Ta(110) on LaPO4(010) (monazite structure) by ML-r2SCAN+rVV10 with HSE06 band edges → n-type SBH 2.89 eV
Ag(111)/LiTaO$_3$(10$\bar{1}$0) by ML-r2SCAN+rVV10 with HSE06 band edges → n-type SBH 1.52 eV
Pd(001)/BaWO$_4$(101) by ML-r2SCAN+rVV10 with HSE06 band edges → n-type SBH 3.00 eV
Os(0001)/LiNbO$_3$(11$\bar{2}$0) by ML-r2SCAN+rVV10 with HSE06 band edges → n-type SBH 1.36 eV
Os(0001) on AlF3(01−12) (rhombohedral trifluoride structure) by ML-r2SCAN+rVV10 with HSE06 band edges → n-type SBH 2.42 eV
AgMg(110)/LiF(001) by ML-r2SCAN+rVV10 with HSE06 band edges → n-type SBH 5.03 eV
Co(0001) on Ca-ended CaTiO3(010) (orthorhombic perovskite structure) by ML-r2SCAN+rVV10 with HSE06 band edges → n-type SBH 0.88 eV
Na(110) on Bi2O3(010) (bismite structure) by ML-r2SCAN+rVV10 with HSE06 band edges → n-type SBH 0.50 eV
Rh(001) on SrF2(110) (fluorite structure) by ML-r2SCAN+rVV10 with HSE06 band edges → n-type SBH 4.15 eV
Pd(001) on HfGeO4(001) (scheelite structure) by ML-r2SCAN+rVV10 with HSE06 band edges → n-type SBH 2.32 eV
Ga(010)/Sr-terminated SrZrO$_3$(101) by ML-r2SCAN+rVV10 with HSE06 band edges → n-type SBH 1.42 eV
Pd(111)/ZnTiO$_3$(0001) by ML-r2SCAN+rVV10 with HSE06 band edges → n-type SBH 2.63 eV
Ag(111) on LiGaO2(010) (β-NaFeO2 structure) by ML-r2SCAN+rVV10 with HSE06 band edges → n-type SBH 1.92 eV
Sr(001) on LaAlO3(10−10) (rhombohedral perovskite structure) by ML-r2SCAN+rVV10 with HSE06 band edges → n-type SBH 0.71 eV
Nb(110) on SnO2(110) (rutile structure) by ML-r2SCAN+rVV10 with HSE06 band edges → n-type SBH -0.49 eV
Cu$_3$Au(111)/HfGeO$_4$(001) by ML-r2SCAN+rVV10 with HSE06 band edges → n-type SBH 1.84 eV
Cu(111)/PbO(001) by ML-r2SCAN+rVV10 with HSE06 band edges → n-type SBH 0.68 eV
In(101) on YAlO3(010) (orthorhombic perovskite structure) by ML-r2SCAN+rVV10 with HSE06 band edges → n-type SBH 3.52 eV
Pt(111)/LaAlO$_3$(11$\bar{2}$0) by ML-r2SCAN+rVV10 with HSE06 band edges → n-type SBH 2.35 eV
Ni(111) on Sc2Si2O7(110) (thortveitite structure) by ML-r2SCAN+rVV10 with HSE06 band edges → n-type SBH 2.07 eV
Al(001)/corundum-structured In$_2$O$_3$(01$\bar{1}$2) by ML-r2SCAN+rVV10 with HSE06 band edges → n-type SBH -0.63 eV
Ga(010) on ThO2(110) (fluorite structure) by ML-r2SCAN+rVV10 with HSE06 band edges → n-type SBH 2.69 eV
V(110)/LaAlO$_3$(10$\bar{1}$4) by ML-r2SCAN+rVV10 with HSE06 band edges → n-type SBH 1.05 eV
V(110) on Li2CO3(001) (zabuyelite structure) by ML-r2SCAN+rVV10 with HSE06 band edges → n-type SBH 2.58 eV